Machine-learning estimates, not calculations

surrogate r2SCAN+rVV10 run on film of orthorhombic W2C (010) on orthorhombic ZrSi (001) finished: interface separation energy = 4.27 J/m2
surrogate r2SCAN+rVV10 run on film of orthorhombic Sr2SnS4 (010) on tetragonal AlInP2 (100) [zincblende (110)] finished: interface separation energy = 0.81 J/m2
surrogate r2SCAN+rVV10 run on film of tetragonal CuGaSe2 (101) on orthorhombic BaMgF4 (010) finished: interface separation energy = 0.26 J/m2
surrogate r2SCAN+rVV10 run on Ni(001) on Ti-ended CaTiO3(010) (orthorhombic perovskite structure) (remark: this method failed a lab check: a work of adhesion's change between two substrates) finished: work of interfacial separation per unit area = 1.79 J/m2